Estimates for ideal, clean interfaces

Pm-3m ScAl3 (111)/Fm-3m NiSi2 (111) | surrogate r²SCAN+rVV10 | work of separation 2.13 J/m²
I4/mmm Sr4As2O (001)/Fm-3m MgO (100) | surrogate r²SCAN+rVV10 | work of separation 0.46 J/m²
Fm-3m YSe(100) on F-43m InP(110) | surrogate r²SCAN+rVV10 (remark: this method failed a lab check: work of separation) | work of separation 1.07 J/m²
P42/mnm IrO2 (100)/Pnnm CaBr2 (110) | surrogate r²SCAN+rVV10 (remark: this method failed a lab check: work of separation) | work of separation 0.93 J/m²
P63/mmc Dy (10-10)/Pm-3m BaMoO3 (100) | surrogate r²SCAN+rVV10 | work of separation 3.13 J/m²
Pnma Ir2Si (100)/I4/mmm NbPd3 (101) | surrogate r²SCAN+rVV10 | work of separation 5.63 J/m²
I4/mmm NbGa3 (101)/Fm-3m Ni (110) | surrogate r²SCAN+rVV10 | work of separation 4.21 J/m²
P4/mmm TaRu(110) on Fm-3m Pd(100) | surrogate r²SCAN+rVV10 | work of separation 5.64 J/m²
Pm-3m LaAlO3 (110)/Cmcm CsCuO (100) | surrogate r²SCAN+rVV10 | work of separation 0.83 J/m²
MoN (0001) covered by Ti (0001) | surrogate r²SCAN+rVV10 (remark: this method has passed no lab check, and failed one on pairs that react) | work of separation 5.88 J/m²
I-43d Y2C3(110) on F-43m VFeSb(110) | surrogate r²SCAN+rVV10 (remark: this method failed a lab check: work of separation) | work of separation 2.84 J/m²
R-3m LiPb (01-12)/R-3m B6O (01-12) | surrogate r²SCAN+rVV10 (remark: this method failed a lab check: work of separation) | work of separation 2.04 J/m²